Learned estimates of DFT results for materials that may not exist (not first-principles results):

ML-r²SCAN+rVV10 run on (112) Cu₂TeSe₂ surface in C2/m, monoclinic finished: specific surface energy = 0.32 J m-2
ML-DFT (r2SCAN) run on (0001) VSiO₃ surface in R3̄, rhombohedral finished: valence band maximum below the vacuum level = 3.15 eV
ML-DFT (PBEsol) run on VMo3C2 in P63/mmc, (10-13) surface finished: specific surface energy = 2.93 J m-2
ML-r²SCAN+rVV10 run on amorphous Zn82In18 oxide (remark: a learned potential made the glass) finished: Young's modulus E = 93 GPa
ML-r²SCAN+rVV10 with HSE06 band edges run on TiSi(001)/LaP(100) interface (remark: this method failed a lab check) finished: n-type barrier height = -0.44 eV
ML-DFT (r2SCAN) run on Rh5Pt6Zn in Immm, (010) surface finished: WF = 5.15 eV
ML-DFT (r2SCAN) run on (101̄1) Ni₅Al₄Ge surface in P6₃/mmc, hexagonal finished: E_ad of Cl using r²SCAN = -1.75 eV
ML-DFT (r2SCAN) run on (011̄2) Ga₂SiPRh₄ surface in P3̄m1, trigonal finished: E_ad of C using r²SCAN = 3.19 eV